{"compound": "Sc3AcCaO7", "space_group": "P21", "method": "ML-r2SCAN meta-GGA", "r²SCAN bandgap excluding SOC [eV]": 4.3}
{"compound": "Tb2Zr4Ga5Ni3Pd2Ru4", "space_group": "P-4m2", "method": "ML-r2SCAN meta-GGA", "reflectance at the dip [%]": 48}
{"compound": "Cu2Cd4ZnB2S9", "space_group": "P-1", "system": "at T = 300 K", "method": "ML-r2SCAN+rVV10", "lattice component of thermal diffusivity [mm²/s]": 1.1}
{"compound": "ScCu3S4", "space_group": "I-42m", "method": "ML-r2SCAN meta-GGA", "saturation magnetic polarisation Js [T]": 0.06}
{"compound": "GaCo4", "space_group": "I4/m", "method": "ML-r2SCAN meta-GGA", "real part of the dielectric constant at a wavelength of 633 nm": -9}
{"compound": "Te3Ni7", "space_group": "P-1", "method": "ML-r2SCAN+rVV10", "theoretical density [g/cm³]": 8.7}
{"compound": "C26H34I2N6Se", "space_group": "P-1", "method": "ML-r2SCAN+rVV10", "theoretical density [g/cm³]": 1.9}
{"compound": "NaScSe2O6", "space_group": "Pnma", "method": "ML-r2SCAN meta-GGA", "mh* (∥ c) [m_e]": 4}
{"compound": "V2MgCuO6", "space_group": "Amm2", "method": "ML-r2SCAN+U", "E-modulus [GPa]": 97}
{"compound": "PdPt7", "space_group": "C2/m", "method": "ML-r2SCAN meta-GGA", "elastic constant C11 [GPa]": 335}
{"compound": "ZnAu6La2", "space_group": "P-3m1", "method": "ML-r2SCAN meta-GGA", "plasmonic quality factor −ε1/ε2 at 633 nm": 0.6}
{"compound": "CoIrTeO6", "space_group": "P-31c", "system": "at 300 K", "method": "ML-r2SCAN+U", "volumetric specific heat at constant volume [MJ/(m³ K)]": 2.7}
{"compound": "In3Ta2Cl3", "space_group": "Amm2", "method": "ML-HSEsol", "total magnetic moment per atom [μB/atom]": 0.00}
{"compound": "Au3CaMg2", "space_group": "P4/mmm", "method": "ML-r2SCAN meta-GGA", "theoretical density [g/cm³]": 10}
{"compound": "PoMnNiP2", "space_group": "P-3", "method": "ML-r2SCAN meta-GGA", "T_MFA [K]": 721}
{"compound": "SnSi3S4", "space_group": "Pm", "method": "ML-r2SCAN+rVV10 and r2SCAN", "hydrostatic charge coefficient dh (absolute value) [pC/N]": 9.4}
{"compound": "BaGe2B2O8", "space_group": "Pnma", "system": "(001) slab", "method": "ML-r2SCAN meta-GGA", "offset of occupied surface levels above the VB edge [eV]": 0.7}
{"compound": "TaCaB12", "space_group": "P4/mmm", "method": "ML-r2SCAN meta-GGA", "C_abs/V of a small sphere in water (700–1350 nm) [μm²/μm³]": 14}
{"compound": "Cd10V5RbSe10S8", "space_group": "P-1", "method": "ML-r2SCAN meta-GGA", "E(VB) − E(VB−1) in the spin channel of the valence-band maximum [eV]": 0.02}
{"compound": "RhRuCe", "space_group": "Imma", "method": "ML-r2SCAN meta-GGA", "resistivity–mean free path product (ρλ) [×10⁻¹⁶ Ω m²]": 13}
{"compound": "PdLiGe", "space_group": "P63/mmc", "method": "ML-r2SCAN meta-GGA", "C_abs/V of a small sphere in water (400–700 nm) [μm²/μm³]": 27}
{"compound": "Ti3SiNi8O16", "space_group": "P-62c", "method": "ML-HSE06 hybrid DFT", "estimated band gap with SOC [eV]": 3.5}
{"compound": "Nb2Si3Sb", "space_group": "P4mm", "method": "ML-r2SCAN meta-GGA", "plasma frequency along the direction where it is lowest [eV]": 2.1}
{"compound": "AuMg4Ge", "space_group": "P4/mmm", "method": "ML-r2SCAN meta-GGA", "unscreened Drude plasma energy [eV]": 5.1}